Students should remember that CdH2S2 has an ML-estimated energy of formation of -0.46 eV per atom.
The room-temperature ML-estimated E_g of CrSCl is 1.56 eV.
The ML-estimated static relative permittivity associated with MgP2Sn is 12.7.
The ML-estimated formation enthalpy of NdAgF4 is -3.18 eV/atom.